Surrogate-model predictions

Within ML-estimated HSE06, a tin-for-silicon substitution neighboring an indium-for-carbon substitution (Sn<sub>Si</sub>–In<sub>C</sub>) in 3C-SiC is found to have an E<sub>b</sub> for E<sub>F</sub> at midgap (isolated defects minus complex) of 0.01 eV.
Within surrogate HSE06, a tungsten-for-gallium substitution neighboring a calcium-for-gallium substitution (W<sub>Ga</sub>–Ca<sub>Ga</sub>) in monoclinic Ga<sub>2</sub>O<sub>3</sub> is found to have an E<sub>b</sub> for Ca<sub>Ga</sub> (q = -1) + W<sub>Ga</sub> (q = +3) -> (Ca<sub>Ga</sub>-W<sub>Ga</sub>) (q = +2) (isolated defects minus complex) of 1.33 eV.
Within ML-estimated HSE06, an iron interstitial defect neighboring a hafnium-for-silicon substitution (Fe<sub>i</sub>–Hf<sub>Si</sub>) in β-Si<sub>3</sub>N<sub>4</sub> [P6<sub>3</sub>/m] is found to have an E<sub>b</sub> for Hf<sub>Si</sub> (q = 0) + Fe<sub>i</sub> (q = +2) -> (Hf<sub>Si</sub>-Fe<sub>i</sub>) (q = +2) (isolated defects minus complex) of 0.46 eV.
Ca on Hf's site next to Mo on Hf's site in monoclinic HfO2 [P21/c] was studied in estimated HSE06, where its E<sub>b</sub> for E<sub>F</sub> at midgap (isolated defects minus complex) equals 0.89 eV.
Ga on Zn's site next to Y on In's site in InGaZnO4 [P2/m] (an ordered alloy) was studied in estimated HSE06, where its E<sub>b</sub> for E<sub>F</sub> at the VBM (isolated defects minus complex) equals 0.01 eV.
Within surrogate HSE06, Al on Cu's site next to Cl on O's site in Cu2O [Pn-3m] is found to have an E<sub>b</sub> for Al<sub>Cu</sub> (q = 0) + Cl<sub>O</sub> (q = +1) -> (Al<sub>Cu</sub>-Cl<sub>O</sub>) (q = +1) (isolated defects minus complex) of 0.8 eV.
An oxygen interstitial neighboring an indium-site vacancy (O<sub>i</sub>–V<sub>In</sub>) in bixbyite In<sub>2</sub>O<sub>3</sub> [Ia-3] was studied in surrogate HSE06, where its E<sub>b</sub> for neutral defects (isolated defects minus complex) equals 1.52 eV.
Interstitial Co next to interstitial H in cubic Y2O3 [Ia-3] was studied in ML-HSE06, where its E<sub>b</sub> for Co<sub>i</sub> (q = 0) + H<sub>i</sub> (q = -1) -> (Co<sub>i</sub>-H<sub>i</sub>) (q = -1) (isolated defects minus complex) equals 0.18 eV.
Within ML-predicted HSE06, S on N's site next to interstitial Be in Si2N2O [Cmc21] is found to have an E<sub>b</sub> for E<sub>F</sub> at the CBM (isolated defects minus complex) of 0.33 eV.
Within surrogate HSE06, a lithium interstitial defect neighboring an arsenic-for-nitrogen substitution (Li<sub>i</sub>–As<sub>N</sub>) in wurtzite AlN [P6<sub>3</sub>mc] is found to have an E<sub>b</sub> for As<sub>N</sub> (q = 0) + Li<sub>i</sub> (q = -1) -> (As<sub>N</sub>-Li<sub>i</sub>) (q = -1) (isolated defects minus complex) of 0.84 eV.
Within ML-HSE06, Te on O's site next to interstitial H in alpha-quartz SiO2 [P3221] is found to have an E<sub>b</sub> for E<sub>F</sub> at the VBM (isolated defects minus complex) of -1.06 eV.
A sodium interstitial defect neighboring a zirconium-for-aluminum substitution (Na<sub>i</sub>–Zr<sub>Al</sub>) in α-Al<sub>2</sub>O<sub>3</sub> was studied in estimated HSE06, where its E<sub>b</sub> for neutral defects (isolated defects minus complex) equals 1.89 eV.